# Output of a DFT surrogate (not simulated directly)

Calculations on YIn2N3 (P-3m1, #164) with ML-hybrid DFT (HSE06) yield an electronic permittivity of 7.49.

Calculations on Ca2CdO3 (P-3m1, #164) with ML-hybrid DFT (HSE06) yield an electronic permittivity of 3.79.